# Properties predicted by machine learning (not first-principles results)

[ML-r2SCAN] Cd1 O6 Pd1 Te1 (P-31c, no. 163): bulk modulus = 134 GPa
[ML-r2SCAN+U+rVV10] La1 Ni1 O6 Ru1 Sr1 (Pc, no. 7): bulk modulus = 170 GPa
[ML-r2SCAN+U] In1 Mg3 V1 (R3c, no. 161): bulk modulus = 54 GPa
[ML-r2SCAN+rVV10] Hg1 Li2 Se4 Ti1 (P2_1, no. 4): bulk modulus = 28 GPa
[ML-r2SCAN+U+rVV10] Mn(BF4)2 (C2/m): bulk modulus = 24 GPa
[ML-r2SCAN] B2 Co4 Fe1 Pt1 (I4/mcm, no. 140): bulk modulus = 227 GPa
[ML-r2SCAN] Ga1 S5 Sr2 Y1 (P-3, no. 147): bulk modulus = 46 GPa
[ML-r2SCAN] La8RuRhIr2 (P2/m): bulk modulus = 41 GPa
[ML-r2SCAN] In20 La4 P1 Pd7 (Immm, no. 71): bulk modulus = 78 GPa
[ML-r2SCAN] F6 Mo1 Tl2 (I4/mmm, no. 139): bulk modulus = 28 GPa
[ML-r2SCAN+rVV10] SrYTmTe4 (P-1): bulk modulus = 35 GPa
[ML-r2SCAN+rVV10] Sc2GeSe (I41/amd): bulk modulus = 84 GPa